Crystal, Functional, Remark, Result
amorphous gallium tin indium oxide (Ga0.65Sn0.26In0.09O1.63), ML-r2SCAN+rVV10, a learned potential made the glass, energy of formation ΔE_f -1.91 eV per atom
In0.25Al0.3125Ga0.4375As–In0.3125Al0.6875As0.1875P0.8125 heterointerface on InP(001), ML-HSE06+SOC, this method failed a lab check, valence band offset of the first layer with respect to the second layer 0.40 eV